Surrogate-model predictions for real and hypothetical materials (not calculations)

BaAgScS$_{3}$ (Pnma) was studied in ML-DD-RSH-CAM with spin-orbit coupling, where its predicted band gap equals 2.37 eV.

Within ML-r2SCAN+rVV10, bilayer MoCoTeO6 (remark: this method failed a lab check) is found to have a work of separation of 0.543 J/m².

melt-quenched amorphous YMgScON (31.2 at.% Y, 9.9 at.% Mg, 6.1 at.% Sc, 26.4 at.% O and 26.4 at.% N) was studied in ML-r2SCAN+rVV10 (remark: a learned potential made the glass), where its density equals 4.57 g/cm³.

HfRh on SiGe(110) was studied in ML-r2SCAN with HSE06 band edges (remark: this method failed a lab check), where its electron barrier equals 0.65 eV.

Within ML-r2SCAN, the Ir$_{3}$La$_{2}$Ru(310) surface (C2/m) is found to have a work function of 3.36 eV.

the interface of K$_{0.5}$Na$_{0.5}$NbO$_{3}$ with KTa$_{0.25}$Nb$_{0.75}$O$_{3}$ on KTa$_{0.5}$Nb$_{0.5}$O$_{3}$(001) was studied in an ML model of a dielectric-dependent hybrid with spin–orbit coupling (remark: this method failed a lab check), where its electron barrier from the first layer into the second equals -0.01 eV.

BaGaF$_{5}$ (P2$_{1}$2$_{1}$2$_{1}$) was studied in ML-r2SCAN, where its mean electron effective mass equals 0.56 electron masses.

Within ML-r2SCAN+rVV10, Ni$_{12}$GaTe$_{20}$Br$_{3}$ (P-3m1) is found to have a formation energy of -0.28 eV per atom.